Task: estimate the ML-DFT (r2SCAN) result for Y3CoAlTe7 (P63).
Answer: m_e* 4.2 m₀

Task: estimate the ML-r2SCAN+rVV10 result for InAuAsS3 (C2/m).
Answer: m_e* 0.35 m₀

Task: estimate the ML-r2SCAN+rVV10 result for Mg2PCl (R-3m).
Answer: m_e* 0.37 m₀

Q: What does ML-DFT (r2SCAN) give for K2LiAlH6 (R-3m)?
A: The m_e* is 0.44 m₀.

Q: What does ML-r2SCAN+rVV10 give for Li2AgSbSe4 (I-4)?
A: The m_e* is 0.45 m₀.

Task: estimate the ML-DFT (r2SCAN) result for InGa2F9 (P321).
Answer: m_e* 0.53 m₀

Task: estimate the ML-r2SCAN+rVV10 result for B30H30ClNO6S (P1).
Answer: m_e* 9.3 m₀

Q: What does ML-r2SCAN+rVV10 give for KRb2NpSeS3 (P-1)?
A: The m_e* is 6.7 m₀.

Q: What does ML-DFT (r2SCAN) give for SrAgScSe3 (P21/m)?
A: The m_e* is 0.58 m₀.

Task: estimate the ML-DFT (r2SCAN) result for KBrO2 (P21/c).
Answer: m_e* 1.87 m₀

Q: What does ML-r2SCAN+rVV10 give for Ra6TeSe5 (C2/m)?
A: The m_e* is 0.40 m₀.

Q: What does ML-r2SCAN+U give for CsCoSbF6 (P3)?
A: The m_e* is 29 m₀.

Q: What does ML-DFT (r2SCAN) give for Rb3VO3Se (C2)?
A: The m_e* is 5.6 m₀.

Q: What does ML-r2SCAN+rVV10 give for Na2KYBr6 (Fm-3m)?
A: The m_e* is 2.8 m₀.

Q: What does ML-DFT (r2SCAN) give for BaMnSc2S5 (Pnma)?
A: The m_e* is 1.04 m₀.

Task: estimate the ML-DFT (r2SCAN) result for K2Cr2HAsO10 (P32).
Answer: m_e* 12.3 m₀